Calculated results with some random noise added

[approximate HSE06] 4H-SiC [P63mc], chlorine replacing a carbon atom paired with phosphorus on the silicon site: binding energy of the +3 complex = -0.45 eV
[approximate HSE06] monoclinic HfO2, La at a Hf site paired with Zr replacing a Hf atom (remark: the host may rearrange around La_Hf(+1)): binding energy (attraction positive) for La_Hf(+1) + Zr_Hf(0) → La_Hf–Zr_Hf(+1) = -0.04 eV
[approximate HSE06] wurtzite GaN, vacant N site beside a Fe_Ga substitution: binding energy (positive if they attract) (Fe_Ga(-1) + v_N(0) → Fe_Ga–v_N(-1)) = 2.06 eV
[approximate HSE06] β-Ga2O3, vacant gallium site beside a beryllium atom occupying a gallium site (remark: Be_Ga–v_Ga can rearrange into a lower defect; v_Ga can rearrange into a lower defect): energy released by the reaction Be_Ga(-1) + v_Ga(-1) → Be_Ga–v_Ga(-2) = 0.12 eV
[approximate HSE06] bixbyite In2O3, C at an O site paired with a F atom at an interstitial site (remark: C_O–F_i(+3) can rearrange into a lower defect; C_O–F_i(+3) may not be converged; C_O(+6) may not be converged; F_i(+1) can rearrange into a lower defect; F_i can rearrange into a lower defect): binding energy with the Fermi level at the host's own trapped hole's level = -2.34 eV
[approximate HSE06] α-quartz SiO2 [P3221], As_Si-Mg_Si pair (remark: the host may rearrange around As_Si–Mg_Si(+2); the host may rearrange around Mg_Si(+1); a lower state of Mg_Si(+1) may be missing): binding energy (positive if they attract) (Fermi level at the valence band's top) = 0.14 eV
[approximate HSE06] α-Al2O3, silicon at an aluminum site next to zinc substituting for aluminum: binding energy for E_F pinned at the valence band's top = -0.65 eV
[approximate HSE06] diamond cubic Si, carbon atom at an interstitial site beside a boron atom occupying a silicon site: complex binding energy for total charge -1 = 0.9 eV